Machine-learning estimates, not calculations

We ran estimated r2SCAN+rVV10 on I4/mmm KAgO(101) on Pnnm FeSe2(010) and found that its work of separation is 0.43 J/m².